ML estimates for known or invented materials (not calculations).

ML-r²SCAN+rVV10 run on HgCa3Te4(001) surface in I-42m, #121 finished: γ_surf = 0.40 J/m2
ML-r²SCAN+rVV10 run on Cr2Te3 in P61 finished: incompressibility = 44.3 GPa
ML-r²SCAN with HSE06's shift run on amorphous B63Si22P15 oxide (remark: a learned potential made the glass; this method failed a lab check) finished: predicted Tauc-plot optical bandgap = 7.81 eV
ML-DFT-r2SCAN run on Ni4CuSr2Ge3 in P-4m2, #115 finished: predicted bandgap energy = 0.00 eV
ML-DFT-r2SCAN run on NaSr5Ca6Mg3GeSe14 in P21 finished: average electron effective mass = 2.19 m₀
ML-r²SCAN+rVV10 run on a-Zn0.81In0.1Ga0.09O1.1 (remark: a learned potential made the glass) finished: density (d) = 5.67 g cm⁻³
ML-r²SCAN+rVV10 run on C4H10AuO2AsSe2 in Iba2, #45 finished: predicted bandgap energy = 1.90 eV
ML-DFT-r2SCAN run on Al in Fd-3m, dilute Nb solute finished: solution energy relative to the elemental solute = -0.84 eV
ML-r²SCAN+rVV10 run on Pd5As3 in Pm, #6 finished: ΔHf = -0.34 eV/atom
ML-r²SCAN, quasi-harmonic to first order run on Nd3Y3Zn2O2 in Pmmm finished: mean linear thermal expansion coefficient at 300 K from r2SCAN = 11.1 10⁻⁶/K
ML-r²SCAN with HSE06 band edges run on TiPt3 on 6H-SiC(0001) (remark: this method failed a lab check) finished: barrier height ΦBn = 1.64 eV
ML-r²SCAN+rVV10 run on Tl4Mg3Cl10 in Cc finished: average electron effective mass = 0.98 m₀
ML-r²SCAN+rVV10 run on SrPb2O2Br2 in Pnma finished: elastic shear modulus = 13.4 GPa
ML-r²SCAN and r²SCAN+rVV10 run on P2SO6 in P2_12_12, #18 finished: static dielectric constant κ = 5.17
an ML model of the study of a defect (r²SCAN, against HSE06's band edges, with one trapped carrier's self-interaction removed) run on Ge16Te17 in C2, #5, H interstitial (H_i) (remark: further charges may be stable) finished: defect formation energy E_f (EF at midgap, most favorable chemical potentials) = 1.33 eV
ML-r²SCAN+rVV10 run on RbErO2(0001) grown on CuAlS2(101) (remark: this method failed a lab check) finished: W_sep = 0.24 J/m2
ML-r²SCAN+rVV10 run on ZnCuSr2 in R3m, #160 finished: ΔHf = -0.12 eV/atom
ML-DFT-r2SCAN run on a-Si0.61La0.26Sc0.13O1.805 (remark: a learned potential made the glass) finished: formation energy = -3.24 eV/atom
ML-r²SCAN+rVV10 with HSE06 band edges run on MgAu(100)/HfSiO4(110) contact (remark: this method failed a lab check) finished: barrier height ΦBn = 1.67 eV
ML-DFT-r2SCAN run on Hg2RuO4 in C2/c finished: static dielectric constant κ = 16.0
ML-HSE06 with spin–orbit coupling run on InGaAs (93.75% In)/Al0.3125Ga0.6875As0.375Sb0.625 heterostructure on InP(001) (remark: this method failed a lab check) finished: hole barrier from In0.9375Ga0.0625As into Al0.3125Ga0.6875As0.375Sb0.625 = -0.26 eV
an ML model of the study of adsorption in HSE06 (starting from r²SCAN's structures) run on CdCrRe2(110) surface in Fm-3m, #225 finished: energy of oxygen adsorption with the Heyd–Scuseria–Ernzerhof (HSE06) functional = -1.32 eV
ML-HSE06 with spin–orbit coupling run on GaAs/AlAsSb (25% Sb) heterostructure on GaP(001) (remark: this method failed a lab check) finished: hole barrier from GaAs into AlAs0.75Sb0.25 = 0.07 eV
ML-DFT-r2SCAN run on VNbLi6Se8 in P-4m2, #115 finished: static dielectric constant κ = 5.29